Estimates for ideal, clean interfaces

Formula  Functional  Ideal work of separation (W_sep) [J m-2]
P4/mmm MnAl(001) on P42/mnm TaO2(100)  ML-estimated r²SCAN+rVV10  2.3